Estimates, from a fitted model

Columns: ML-estimated lattice constant a [Å]; ML-estimated volume per atom [Å³]; ML-estimated bulk modulus [gigapascals]; ML-estimated formation enthalpy [eV/atom]; ML-estimated Debye temperature [K]
As1 N4 Na7 (P-43n): 8.15, 15.18, 47.1, -0.25, 412
Nb3 O9 Rh1 (R-3): 6.113, 11.26, 182, -2.5, 504
LaPd3In2 (P63/mmc): 5.571, 20.2, 97, -0.75, 235
Pt1 Sb1 V1 (P-62c): 6.58, 18.44, 136, -0.44, 238
pyrochlore La2Ir2O7: 10.45, 12.77, 183, -2.3, 402
Gd1 Na3 O3 Sn1 (I4_1/amd): 6.237, 17.69, 51, -2.0, 309
Cu1 Re1 Ru1 (P6_3/mmc): 2.773, 13.43, 264, 0.05, 415
Ge0.12Sn0.88Sc6Te10 (R-3m): 7.62, 29.2, 42.5, -1.2, 222